## TlSbO₃ [Pm3̄m]
ML-HSE06 hybrid DFT results
estimated band gap: 0.60 eV